Output of a DFT surrogate for materials that may not exist (not simulated directly):

Calculations on NiRu2 (#164) with ML-r2SCAN yield a plasma frequency of 6.77 eV.

With ML-r2SCAN+rVV10, we obtain for GeSiTe3 (P1) (at 300 K) an isotopically pure lattice thermal conductivity of 0.76 W/(m K).

With ML-r2SCAN, we obtain for the (100) surface of Mn4Fe8AlB4 (P-4m2) a work function of 4.30 eV.

With ML-r2SCAN+rVV10, we obtain for LaOCl (001) (matlockite type) covered by Cu (001) (remark: this method failed a lab check) a work of separation of 0.49 J/m².

With ML-r2SCAN, we obtain for Rh3Au deposited on amorphous Al2O3, with 7 O/nm² at the interface (remark: a learned potential made the glass; this method failed a lab check) an effective work function of 6.38 eV.

Calculations on In5Ge3 (#156) with ML-r2SCAN yield a shear modulus of 16.7 GPa.

Calculations on a MoO2 (100) (P21/c) contact on SiO2 (10-10) (P3221) with ML-r2SCAN+rVV10 with HSE06 band edges (remark: this method failed a lab check) yield an electron barrier of 3.64 eV.

Calculations on Y5ZrFe24Ir3 (#129) with ML-r2SCAN yield a plasma frequency of 2.70 eV.